1:2 ordered perovskite Ba3MgNb2O9 (01-11) deposited on orthorhombic PbZrO3 (001) was studied in ML-r2SCAN+rVV10 with HSE06 band edges, where its conduction band offset E_c(film) − E_c(substrate) equals -0.31 eV. Within ML-r2SCAN+rVV10, YBi3Se6 [No. 11] is found to have a ΔH_f (incl. SOC) of -0.77 eV atom⁻¹. La2Mg4RhNi [No. 38] was studied in ML-r2SCAN, where its imaginary part of the dielectric function at 633 nm equals 21.7. Within ML-r2SCAN, Ti5CrMn4 [No. 123] is found to have an imaginary part of the interband dielectric function at 0.5 eV of 64. NiNbVO6 [No. 12] was studied in ML-r2SCAN, where its saturation magnetisation μ_0M_s equals 0.000 T. Within ML-r2SCAN, W15Sn2Bi3 [No. 123] is found to have a C11 of 285 GPa. Hf5C4 [R-3m] was studied in ML-r2SCAN, where its visible light transmission (VLT) through a 10 nm film equals 31.7 %. Within ML-r2SCAN+U, V2(PO4)3 [No. 167] is found to have a P(E_F) of 100 %. Within ML-r2SCAN, AlFeZn [No. 8] is found to have an optical reflectivity R at 633 nm of 54.2 %. LiBa4Bi3O12 [No. 229] was studied in ML-r2SCAN shifted to the HSE06 gap, where its optical constant n at 589 nm equals 2.29. Ti9Nb3Ru4C16 [Immm] was studied in ML-r2SCAN, where its minimum Drude plasma frequency over polarization directions equals 1.91 eV. Within ML-r2SCAN, KCu2SiSe4 [I-42m] is found to have a Young's modulus E of 46.5 GPa. Within ML-r2SCAN+U, CuMnPbO4 [No. 63] is found to have a C12 of 59 GPa. Y6Co13Sn [No. 140] was studied in ML-r2SCAN, where its N(E_F) with SOC equals 0.68 per eV per atom. CrTa2NbC4 [No. 10] was studied in ML-r2SCAN, where its imaginary part of the interband dielectric function at 1 eV equals 29.8. Ni2SnO4 [No. 55] (at 300 K) was studied in ML-r2SCAN, where its constant-volume heat capacity equals 3.04 MJ/(m³ K). AlNO4 [I41md] was studied in ML-HSE06, where its predicted E_g^SOC equals 3.83 eV. Y3Mg3RhNbTi [P-6] was studied in ML-r2SCAN, where its predicted E_g^SOC equals 0.00 eV. BaCaYb4O8 [Ibca] was studied in ML-r2SCAN shifted to the HSE06 gap, where its n_c(589 nm) equals 1.87. a Na (110)/rutile-type MgF2 (110) stack was studied in ML-r2SCAN+rVV10 (remark: this method failed a lab check), where its Young contact angle θ_Y equals 42 deg. Sc2TiO5 [No. 15] was studied in ML-r2SCAN+U and PBEsol+U, where its lattice contribution to the static dielectric constant equals 34.4. Within ML-r2SCAN, Y3AuPt3 [No. 44] is found to have an optical reflectivity R at 550 nm of 45.5 %. Y3AcO6 [No. 148] was studied in ML-r2SCAN shifted to the HSE06 gap, where its ideal solar cell efficiency for a 0.5 μm thick absorber with direct absorption only equals 0.0 %. La3TeMn2Sn3 [No. 63] was studied in ML-r2SCAN, where its imaginary part of the interband dielectric function at 3 eV equals 12.7.